Within ML-r2SCAN, Zn4Co4CuRh (space group P-4m2) is found to have a localised surface plasmon Q factor (−ε$_1$/ε$_2$) for 633 nm light of 0.39.
Within ML-r2SCAN, tetragonal Al$_3$SnPd$_2$ (space group P4/mmm) is found to have a localised surface plasmon Q factor (−ε$_1$/ε$_2$) for 633 nm light of 0.79.
hexagonal NiIn$_6$Nb$_3$Mn$_2$ (space group P6/mmm) was studied in ML-r2SCAN, where its localised surface plasmon Q factor (−ε$_1$/ε$_2$) for 633 nm light equals 0.03.
Within ML-r2SCAN, Nd2Ni12P7 (space group P-6) is found to have a localised surface plasmon Q factor (−ε$_1$/ε$_2$) for 633 nm light of 0.07.
Within ML-r2SCAN, tetragonal PtNi$_2$W$_5$ (space group I4/mmm) is found to have a localised surface plasmon Q factor (−ε$_1$/ε$_2$) for 633 nm light of 0.09.
orthorhombic Ba$_2$Pt$_2$Zn (space group Ibam) was studied in ML-r2SCAN, where its localised surface plasmon Q factor (−ε$_1$/ε$_2$) for 633 nm light equals 0.05.
Within ML-r2SCAN, Mg3Zn3Fe3Si6Ag3Sn (space group I4/mmm) is found to have a localised surface plasmon Q factor (−ε$_1$/ε$_2$) for 633 nm light of 0.04.
tetragonal Zn$_4$Mn$_3$Ni (space group P4/mmm) was studied in ML-r2SCAN, where its localised surface plasmon Q factor (−ε$_1$/ε$_2$) for 633 nm light equals 0.27.
Within ML-r2SCAN, Tc2FeSi (space group Pmn21) is found to have a localised surface plasmon Q factor (−ε$_1$/ε$_2$) for 633 nm light of 0.03.
Within ML-r2SCAN, orthorhombic PdIrAg$_{14}$MnMg$_8$ (space group Cmmm) is found to have a localised surface plasmon Q factor (−ε$_1$/ε$_2$) for 633 nm light of 1.14.
Within ML-r2SCAN, BaInGa2Cu3Sn2 (space group C2/m) is found to have a localised surface plasmon Q factor (−ε$_1$/ε$_2$) for 633 nm light of 0.41.
orthorhombic RhCr$_6$Mn$_3$Sc$_2$Y$_4$ (space group Cmmm) was studied in ML-r2SCAN, where its localised surface plasmon Q factor (−ε$_1$/ε$_2$) for 633 nm light equals 0.04.